Surrogate-model predictions

Pnma ScAlO3(001) on Pnma GdAlO3(100) / ML-r2SCAN+rVV10 / work of interfacial separation: 3.7 J/m2